# Values estimated by a neural network

[ML-HSE06] Ba2Sc2Zn4B4Rh9 (P4/mmm, No. 123): estimated band gap = 0.00 eV
[ML-HSE06] Lu7FeAs7Pt9 (Ibam): estimated band gap = 0.00 eV
[ML-HSE06] Cu2CSe3 (Imma): estimated band gap = 0.00 eV
[ML-HSE06] Ge5GaS8 (I-4, No. 82): estimated band gap = 0.00 eV
[ML-HSE06] ZnLi2NaH5 (Pnma, No. 62): estimated band gap = 4.49 eV
[ML-HSE06] NbNaKOF5 (Pna21, No. 33): estimated band gap = 6.76 eV
[ML-HSE06] VPO3 (R-3, No. 148): estimated band gap = 3.51 eV
[ML-HSE06+D3] BeZnSi2N4 (I-4, No. 82): estimated band gap = 4.83 eV
[ML-HSE06] Si14H12F2N4Se2 (Pm, No. 6): estimated band gap = 2.83 eV
[ML-HSE06] Pd2EuF11 (I4/mcm, No. 140): estimated band gap = 2.79 eV
[ML-HSEsol] Nb2TaTe6O18 (Pm-3m, No. 221): estimated band gap = 0.00 eV
[ML-HSE06] Sc12Y3LaO24 (P21212, No. 18): estimated band gap = 5.29 eV
[ML-DD-r2SCANH with spin-orbit coupling] ZrTl2SeS2 (P21/m, No. 11): estimated band gap = 1.19 eV
[ML-HSE06 with spin-orbit coupling] La3Au3Sb4 (I-43d): estimated band gap = 0.78 eV
[ML-HSE06] V17HfSbO36 (P42nm, No. 102): estimated band gap = 1.60 eV
[ML-HSE06+D3] COF2 (P21/c, No. 14): estimated band gap = 9.08 eV